Q: What does ML-HSE06 with spin-orbit coupling where it matters, averaged at 300 K, over all directions give for Ag<sub>2</sub>SiTe<sub>2</sub>S (Cmc2<sub>1</sub>, no. 36)?
A: The average hole effective mass (HSE06) is 0.70 m0.

Q: What does ML-r²SCAN give for Zr<sub>2</sub>S(AsS<sub>4</sub>)<sub>2</sub> (Cmce, no. 64)?
A: The effective mass of holes is 1.64 m0.

Task: estimate the ML-r2SCAN+rVV10 result for C12H12I4Cu2N6 (P-1).
Answer: effective mass of holes 7.0 m0

Q: What does ML-r2SCAN+rVV10 give for Rb<sub>2</sub>Na<sub>3</sub>CuN<sub>2</sub> (R-3m, no. 166)?
A: The effective mass of holes is 2.75 m0.

Task: estimate the ML-r2SCAN+rVV10 result for C13H14BrNO2S2 (P-1).
Answer: effective mass of holes 8.5 m0

Q: What does ML-r²SCAN give for Nd<sub>3</sub>Si<sub>2</sub>O<sub>8</sub>Cl (Pnma, no. 62)?
A: The effective mass of holes is 3.7 m0.

Q: What does ML-r2SCAN+rVV10 give for monoclinic BaGeTe2 (C2/c, monoclinic)?
A: The effective mass of holes is 1.44 m0.

Q: What does ML-r2SCAN+rVV10 give for KCaPS<sub>4</sub> (Pnma, no. 62)?
A: The effective mass of holes is 1.50 m0.